A fitted model's guesses for materials that may not exist

Pt(111) on top of Nb2C(0001)
functional: ML-r2SCAN+rVV10
remark: this method failed a lab check
ideal work of separation (W_sep): 5.9 J/m2

Co(0001) on top of CoSi(110)
functional: ML-r2SCAN+rVV10
remark: this method failed a lab check
ideal work of separation (W_sep): 3.7 J/m2

TiN(001) on top of Ca-terminated CaZrO3(010)
functional: ML-r2SCAN+rVV10
remark: this method failed a lab check
ideal work of separation (W_sep): 1.1 J/m2

Os(0001) on top of NbO(110)
functional: ML-r2SCAN+rVV10
remark: this method failed a lab check
ideal work of separation (W_sep): 3.9 J/m2

Au(111) on top of AlN(11−20)
functional: ML-r2SCAN+rVV10
remark: this method failed a lab check
ideal work of separation (W_sep): 1.5 J/m2

Ir(111) on top of bixbyite-type In2O3(110)
functional: ML-r2SCAN+rVV10
remark: this method failed a lab check
ideal work of separation (W_sep): 1.9 J/m2

Os(0001) on top of CeO2(110)
functional: ML-r2SCAN+rVV10
remark: this method failed a lab check
ideal work of separation (W_sep): 1.7 J/m2

Bi(0001) on top of MoN(10−11)
functional: ML-r2SCAN+rVV10
remark: this method failed a lab check
ideal work of separation (W_sep): 1.3 J/m2

Pd(001) on NbO(110) (niobium monoxide structure)
functional: ML-r2SCAN+rVV10
remark: this method failed a lab check
ideal work of separation (W_sep): 3.7 J/m2

W(110) on top of C54-type TiSi2(001)
functional: ML-r2SCAN+rVV10
remark: this method failed a lab check
ideal work of separation (W_sep): 4.8 J/m2

CuAu(101) on top of Sc2Si2O7(110)
functional: ML-r2SCAN+rVV10
remark: this method failed a lab check
ideal work of separation (W_sep): 0.7 J/m2

La(001) on top of baddeleyite-type ZrO2(−111)
functional: ML-r2SCAN+rVV10
remark: this method failed a lab check
ideal work of separation (W_sep): 1.6 J/m2

TiAl(101) on top of Ta-terminated Ta2N(10−11)
functional: ML-r2SCAN+rVV10
remark: this method failed a lab check
ideal work of separation (W_sep): 4.1 J/m2

TiN(001) on top of LiCl(001)
functional: ML-r2SCAN+rVV10
remark: this method failed a lab check
ideal work of separation (W_sep): 0.3 J/m2

Ir(001) on top of Li2O(110)
functional: ML-r2SCAN+rVV10
remark: this method failed a lab check
ideal work of separation (W_sep): 1.7 J/m2

Sb(0001) on top of NbSi2(11−21)
functional: ML-r2SCAN+rVV10
remark: this method failed a lab check
ideal work of separation (W_sep): 1.1 J/m2